ML estimates for materials that may not exist.

We ran an ML model of a dielectric-dependent hybrid + SOC on the Ba0.5Pb0.5TiO3–calcium stannate heterointerface, pseudomorphic on BaTiO3(001) (remark: this method failed a lab check) and found that its conduction band offset (second layer relative to the first layer) is 0.59 eV.